At the ML-r²SCAN level, Nb3Ge on InAs(001) shows an interfacial energy of 0.37 J/m².
At the ML-r²SCAN level, Y3Au2Ga4 (space group C2/m) shows a free-carrier plasma frequency of 3.52 eV.
At the ML-r2SCAN with HSE06's shift level, amorphous Ga70P30 oxide (remark: a learned potential made the glass; this method failed a lab check) shows an estimated Tauc band gap of 4.55 eV.
According to ML-HSE06, LaTlN₂ (space group #61) has an estimated bandgap energy of 1.39 eV.
At the ML-r2SCAN+rVV10 with HSE06 band edges level, Fm-3m SrO(100) on F-43m GaN(110) shows a valence band offset Ev(SrO) − Ev(GaN) of -0.74 eV.
At the ML-r²SCAN level, a (100)-oriented Mg₃Be₅Br₁₆ surface (space group #5) shows an ionization potential (IP) of 7.36 eV.
According to ML-GGA-PBEsol, MoVC (space group P63mc) has a bulk resistivity at room temperature of 18.8 micro-ohm cm.
According to ML-r²SCAN, Sr₃Cu₂O₄ (space group #12) has a shear modulus μ of 34.4 GPa.